Machine-learning estimates, not calculations

| Crystal | Functional | Remark | Work of separation [J/m²] |
|---|---|---|---|
| Pmmn Cu3Ge(100)/Pbcn Mo2C(010) interface | surrogate r2SCAN+rVV10 | - | 3.8 |
| Nb(110)/Mo-terminated MoB2(0001) interface | surrogate r2SCAN+rVV10 | this method has passed no lab check, and failed one on pairs that react | 5.1 |
| Fm-3m Ir2P(110) on Pm-3n Nb3Sn(110) | surrogate r2SCAN+rVV10 | - | 5.2 |
| Pmmn Cu3Al(001)/Fm-3m Au(111) interface | surrogate r2SCAN+rVV10 | - | 2.8 |
| Pnma Cr3C(011)/I4/mmm Sr3Ti2O7(001) interface | surrogate r2SCAN+rVV10 | this method failed a lab check: work of separation | 2.2 |
| P-62m TaN(10-10)/P-3m1 Pd3P2S8(0001) interface | surrogate r2SCAN+rVV10 | this method failed a lab check: work of separation | 1.7 |
| P6_3/mmc Pt2B(0001)/I4/mmm Bi2O2Te(103) interface | surrogate r2SCAN+rVV10 | this method failed a lab check: work of separation | 1.8 |
| P6_3/mmc Lu(10-10)/Ibam Ba2ZnAs2(010) interface | surrogate r2SCAN+rVV10 | this method failed a lab check: work of separation | 1.2 |
| P4mm BaTiO3(210)/R-3m La2GeI2(0001) interface | surrogate r2SCAN+rVV10 | - | 0.4 |
| P6_3/mmc Zr(10-11)/Imm2 Cu2SnTe3(121) interface | surrogate r2SCAN+rVV10 | - | 2.6 |
| Pa-3 MgSe2(110)/P4_2/mnm TiO2(110) interface | surrogate r2SCAN+rVV10 | - | 1.2 |
| P6_3/mmc Ti(0001)/C2/c CaGa4O7(20-1) interface | surrogate r2SCAN+rVV10 | this method failed a lab check: work of separation | 3.8 |